the 6H-SiC(000$\bar{1}$)/RhBi$_{2}$ interface was studied in ML-DFT-r2SCAN, where its interfacial energy σ equals 1.07 J m-2.
TaSi2 on 4H-SiC(0001) was studied in ML-DFT-r2SCAN, where its interfacial energy σ equals 2.58 J m-2.
Within ML-DFT-r2SCAN, the InAlP$_{2}$(001)/PtGa$_{2}$ interface is found to have an interfacial energy σ of 0.77 J m-2.
Within ML-DFT-r2SCAN, the ZnS(001)/TaS$_{2}$ interface is found to have an interfacial energy σ of 0.77 J m-2.
CuS2 on Ge(001) was studied in ML-DFT-r2SCAN, where its interfacial energy σ equals -0.02 J m-2.
Within ML-DFT-r2SCAN, the GaSb(110)/V$_{2}$B$_{3}$ interface is found to have an interfacial energy σ of 1.67 J m-2.
Within ML-DFT-r2SCAN, PdSi on CdSe(000-1) is found to have an interfacial energy σ of 0.74 J m-2.
Ni4B3 on AlGaAs2(110) was studied in ML-DFT-r2SCAN, where its interfacial energy σ equals 1.22 J m-2.